Surrogate-model predictions

At the surrogate HSE06 level, Be on Si's site next to Ca on C's site in 3C-SiC (remark: shallow levels aren't counted) shows a transition level above valence band (-1/-2) of 2.1 eV.
At the ML-estimated HSE06 level, the Ga_Si-H_i complex in alpha-quartz SiO2 in P3221 shows a binding energy (positive if they attract) (Ga_Si(-1) + H_i(-1) → Ga_Si–H_i(-2)) of -0.81 eV.
According to ML-estimated HSE06, a single F interstitial next to interstitial Be in cubic CaF2 has a binding energy (Fermi level at mid-gap) of 1.68 eV.
According to ML-estimated HSE06, Ca replacing a Ga atom paired with Ti in place of one Ga atom in In0.5Ga0.5As, with In and Ga in alternate (001) planes (the real alloy is mostly random) has a binding energy (positive if they attract) (Fermi level at mid-gap) of 0.31 eV.
At the estimated HSE06 level, sulfur substituting for carbon next to a potassium interstitial in diamond (remark: shallow levels aren't counted) shows a +3/+2 level, VBM-referenced of 1 eV.
At the ML-predicted r2SCAN level, B in interstitial configuration carrying total charge +3 in Cu2O (cuprite) shows a migration energy of 0.89 eV.
At the ML-HSE06 level, interstitial P carrying total charge +3 in GaAs in F-43m (zinc-blende) shows a migration enthalpy of 1.41 eV.
At the ML-predicted HSE06 level, a single Ni interstitial next to an empty B lattice site in c-BN (remark: shallow levels aren't counted) shows a E(-1/-2) − E_VBM of 4.03 eV.
At the estimated HSE06 level, Ba substituting for Hf paired with interstitial N at nearest-neighbour distance in monoclinic HfO2 shows a fixed-charge binding energy (q = 0) of 1.86 eV.
At the ML-predicted HSE06 level, the Sr_In-N_i pair in zinc-blende InP shows a binding energy (attraction positive) for Sr_In(-1) + N_i(0) → Sr_In–N_i(-1) of 0.38 eV.
At the estimated HSE06 level, a complex of W substituting for Ge and the O vacancy at nearest-neighbour separation in α-quartz GeO2 in P3121 (remark: shallow levels aren't counted) shows a transition level above valence band (+4/+2) of 1.21 eV.
At the ML-predicted HSE06 level, a complex of the Si-on-N substitution and the Al_Ga substitutional defect at nearest-neighbour separation in alpha-GaN (remark: shallow levels aren't counted) shows a +5/+3 level, VBM-referenced of 0.17 eV.
According to surrogate HSE06, Sr on Si's site next to Zn on Si's site in β-Si3N4 (remark: shallow levels aren't counted) has a transition level above valence band (-2/-3) of 2.72 eV.
According to ML-predicted HSE06, a complex of the W-on-Sn substitution and a vacant O site at nearest-neighbour separation in rutile SnO2 (remark: shallow levels aren't counted) has a transition level below conduction band (+3/+2) of 1.33 eV.
According to ML-predicted HSE06, a F_i interstitial next to a Ni interstitial in 2H-WS2 in P63/mmc has a binding energy for F_i(-1) + Ni_i(0) → F_i–Ni_i(-1) of 0.18 eV.
At the ML-estimated HSE06 level, a single Pt atom replacing Ge directly beside one C atom in place of a host Ge atom in germanium shows a binding energy for C_Ge(0) + Pt_Ge(-1) → C_Ge–Pt_Ge(-1) of 0.38 eV.
At the ML-estimated r2SCAN level, K_Si + V_Si complex in fluorite-type NiSi2 shows a hopping barrier for long-range diffusion of 2.11 eV.
According to estimated HSE06, Zr occupying one Al site adjacent to a single Cu interstitial in alpha-Al2O3 in R-3c (remark: shallow levels aren't counted) has a depth of the +3/+2 level below the CBM of 5.95 eV.
At the surrogate HSE06 level, the C_Si-Lu_Si pair in silicon (remark: shallow levels aren't counted) shows a location of ε(0/-1) above the valence band edge of 0.49 eV.
According to ML-predicted HSE06, a Ni_i interstitial beside carbon in place of one nitrogen atom in sinoite (Si2N2O) has a binding energy (positive if they attract) (between neutral defects) of 1.4 eV.
According to ML-estimated HSE06, a F_O substitution beside Cl replacing an O atom in A-La2O3 has a binding energy (positive if they attract) (Cl_O(-1) + F_O(-1) → Cl_O–F_O(-2)) of 0.38 eV.
At the ML-estimated HSE06 level, a N interstitial beside Sb on the Al site in wurtzite AlN (remark: shallow levels aren't counted) shows a E(-1/-3) − E_VBM of 5.03 eV.
At the estimated HSE06 level, As at a Ga site paired with a Ge_Ga substitution in β-Ga2O3 (remark: shallow levels aren't counted) shows a +3/+1 thermodynamic level (from VBM) of 2.54 eV.
According to ML-HSE06, substitutional Y on the Zn site and Ga on the Zn sublattice side by side in wurtzite ZnO in P63mc has a binding energy evaluated at mid-gap of -0.43 eV.
According to estimated HSE06, one S atom in place of a host O atom and Re on the Ti sublattice side by side in rutile TiO2 in P42/mnm (remark: shallow levels aren't counted) has a transition level below conduction band (+7/+5) of 2.37 eV.
At the ML-r2SCAN level, Ta interstitial carrying total charge 0 in GaP in F-43m (zinc-blende) shows a migration barrier of 1.61 eV.
At the ML-estimated HSE06 level, In on Cd's site next to W on Cd's site in zinc-blende CdTe in F-43m shows a binding energy when E_F lies at mid-gap of -0.13 eV.
At the ML-estimated HSE06 level, substitutional C on the O site and substitutional Y on the Sc site on neighbouring sites in cubic Sc2O3 in Ia-3 shows a pair binding energy at total charge -1 of 0.2 eV.
At the ML-estimated HSE06 level, interstitial Cl adjacent to Zn substituting for Si in zircon-type HfSiO4 (remark: shallow levels aren't counted) shows a (+2/+1) level measured from the valence band maximum of 0.25 eV.
According to ML-predicted HSE06, Sc in place of one Hf atom paired with substitutional Si on the O sublattice in HfZrO4 in Pc (an ordered alloy) (remark: shallow levels aren't counted) has a -1/-3 thermodynamic level (from VBM) of 3.71 eV.
At the ML-estimated r2SCAN level, Cl_Ta–V_Ta pair in TaN (WC-type) shows a long-range migration barrier of 3.85 eV.
According to ML-predicted HSE06, one Y atom in place of a host Si atom in the first coordination shell of substitutional Ni on the Zr site in ZrSiO4 in I41/amd (remark: shallow levels aren't counted) has a E(-1/-2) − E_VBM of 2.06 eV.